Please note that all values here are machine-learned estimates of the indicated method's results, not actual calculations or measurements. Some random noise has been added.

The pair dissociation energy (energy needed to split the neutral pair into isolated neutral defects) for an added Co atom on top of the layer and an extra Na atom on the monolayer in adjacent positions in the monolayer WS2 lattice, according to ML-HSE06, is about 1.36 eV.
The pair stabilization energy (energy saved by combining two neutral defects into a neutral complex) that ML-HSE06 assigns to a defect pair in α-Al2O3 with the S_O substitutional defect next to one Zn atom in an interstitial position is -0.2 eV.
Question: For one La atom in place of a host Mg atom with the Na_i defect as its nearest neighbour in rock-salt MgO, what is the pair binding strength (energy by which the neutral pair lies below its separate neutral constituents) in ML-HSE06? Answer: 0.61 eV.
In this work, the binding energy (cost of moving the two defects far apart, all species neutral) for the Te-on-S substitution paired with interstitial C at nearest-neighbour distance in zinc-blende ZnS at the ML-HSE06 level is 0.4 eV.
ML-HSE06 pair binding energy (neutral charge states, negative if unbound) for 3C-SiC with the Sc_Si substitutional defect sitting right next to a vacant Si site: 2.9 eV.
In ML-HSE06, the defect binding energy (pair and separate parts all uncharged, positive means bound) associated with Bi substituting for Te with a single Cr atom replacing Zn as its nearest neighbour in ZnTe is about 2.2 eV.
The ML-HSE06 functional places the binding energy for the 1NN complex of an interstitial vanadium atom with an interstitial Cr atom in GaP (F-43m) (remark: all defects neutral) at 1.9 eV.
ML-HSE06 predicts the pairing energy (isolated neutral defects minus neutral pair, positive if bound) for a complex of a single H atom replacing P and the Au_Ga substitutional defect at nearest-neighbour separation in GaP (F-43m) to be 1.71 eV.
The entry for a defect pair in C with a single S interstitial next to the Ti interstitial records the ML-HSE06 binding energy (cost of moving the two defects far apart, all species neutral) as 6.2 eV.
For the 1NN complex of La on the Si sublattice with the Ta_Si substitutional defect in Si3N4, we find the ML-HSE06 pairing energy (isolated neutral defects minus neutral pair, positive if bound) to be about 4.65 eV.
ML-HSE06 puts the binding energy (cost of moving the two defects far apart, all species neutral) for interstitial Fe immediately neighbouring substitutional Si on the Te site in CdTe at 2.6 eV.
Based on ML-HSE06, the pair binding energy (energy of the isolated neutral defects minus that of the neutral pair) for a complex of Cd on a host lattice site and the Co interstitial at nearest-neighbour separation in C is estimated at 5.8 eV.
The ML-HSE06 neutral-pair binding energy for the nearest-neighbour configuration of P on the Sc sublattice and an interstitial Ti atom in Sc2O3 (Ia-3) is 3.0 eV.
